# Machine-learning estimates for known or invented materials (not calculations)

With ML-r2SCAN+rVV10, we obtain for Co3Bi4As2Pt6 in P6_3/mcm a figure of merit ρ0λ of 24 ×10⁻¹⁶ Ω m².